Calculated results with some random noise added

β-gallium oxide (C2/m), pair made of Si incorporated on the Ga sublattice and In incorporated on the Ga sublattice (Si_Ga–In_Ga) by approximate HSE06 → E_bind (In_Ga× + Si_Ga• ⇌ (In_Ga-Si_Ga)•, isolated defects minus complex) 0.15 eV
Si (silicon), substitutional In dopant (In_Si) by approximate HSE06 → (0/1−) CTL above the VBM 0.08 eV
monoclinic hafnium oxide (P2₁/c), C incorporated on the O sublattice (C_O) by approximate HSE06 → (3+/1+) CTL below the CBM 2.98 eV
ordered Hf₀.₅Zr₀.₅O₂ (Pc), pair made of Si incorporated on the Hf sublattice and F incorporated on the O sublattice (Si_Hf–F_O), ordered alloy by approximate HSE06 (remark: some electrons of F_O–Si_Hf(-3) may be the host's own; some electrons of Si_Hf(-2) may be the host's own) → E_bind (F_O′ + Si_Hf′′ ⇌ (F_O-Si_Hf)′′′, isolated defects minus complex) 0.84 eV
zinc-blende Si₀.₅Ge₀.₅ (F4̄3m), pair made of Sn incorporated on the Ge sublattice and P incorporated on the Ge sublattice (Sn_Ge–P_Ge), ordered alloy by approximate HSE06 (remark: P_Ge–Sn_Ge(+1) can rearrange into a lower defect; Sn_Ge(0) can rearrange into a lower defect) → E_bind (Fermi energy at mid-gap, isolated defects minus complex) 0.11 eV
c-indium oxide, pair made of H at an interstitial site and W incorporated on the In sublattice (Hᵢ–W_In) by approximate HSE06 → (4+/3+) CTL above the VBM 1.84 eV
diamond-cubic Ge (Fd-3m), C on Ge's site next to interstitial F by approximate HSE06 → E_bind (neutral pair from neutral constituents, isolated defects minus complex) -0.13 eV
wurtzite GaN (P63mc), B on Ga's site next to Li on Ga's site by approximate HSE06 → (1−/2−) CTL above the VBM 1.77 eV
HfSiO₄ (hafnium silicate) (I4₁/amd), pair made of P incorporated on the Si sublattice and N incorporated on the O sublattice (P_Si–N_O) by approximate HSE06 (remark: N_O–P_Si(+5) may not be converged) → E_bind (N_O•••• + P_Si• ⇌ (N_O-P_Si)•••••, isolated defects minus complex) -1.18 eV
4H-silicon carbide, pair made of F at an interstitial site and P incorporated on the C sublattice (Fᵢ–P_C) by approximate HSE06 (remark: P_C–F_i(+2) is lower with its parts further apart) → (2+/0) CTL below the CBM 2.91 eV
GaAs (gallium arsenide), pair made of Mg incorporated on the Ga sublattice and As on the Ga site (Mg_Ga–As_Ga) by approximate HSE06 → (0/1−) CTL above the VBM 0.93 eV
beta-silicon nitride, pair made of Ge incorporated on the Si sublattice and Ge incorporated on the Si sublattice (Ge_Si–Ge_Si) by approximate HSE06 (remark: Ge_Si–Ge_Si(-4) has rearranged away from the named sites; Ge_Si–Ge_Si(-4) may not be converged; some electrons of Ge_Si–Ge_Si(-4) may be the host's own) → (2−/4−) CTL below the CBM 0.11 eV
Y3Al5O12 (Ia-3d), N migration by the interstitial mechanism, garnet, charge +3 by approximate r²SCAN → migration barrier in all three dimensions 1.03 eV
alpha-quartz silica, pair made of H at an interstitial site and N incorporated on the O sublattice (Hᵢ–N_O) by approximate HSE06 → E_bind (Fermi energy at mid-gap, isolated defects minus complex) 3.75 eV
GaP (gallium phosphide), Brᵢ diffusion, -1 charge state by approximate r²SCAN (remark: The lowest form's or the saddle's largest moves, in the smaller cell and then in HSE06, add up to over 0.8 Å, so HSE06's value is less sure) → migration barrier in all three dimensions 1.06 eV
ZnTe (zinc telluride), Te vacancy (V_Te) by approximate HSE06 (remark: v_Te can rearrange into a lower defect) → (2+/0) CTL above the VBM 0.81 eV